Surrogate-model predictions for known or invented materials:

Sn(100) on Ti-ended Ti2AlC(0001) (211 MAX structure) by ML-r2SCAN+rVV10 (remark: this method failed a lab check) -> work of separation W$_{sep}$ 3.4 J/m²
In(101) on MoO2(100) (tugarinovite structure) by ML-r2SCAN+rVV10 (remark: this method failed a lab check) -> work of separation W$_{sep}$ 0.9 J/m²